Surrogate-model predictions

| compound | space group | case | method | remark | (−1/−2) defect level above the top of the valence band [eV] |
|---|---|---|---|---|---|
| CuAu-I ordered In0.5Ga0.5As | P-4m2 | F–Be defect pair (F_i–Be_Ga), alloy in an ordered configuration | estimated HSE06 | shallow levels aren't counted | 0.61 |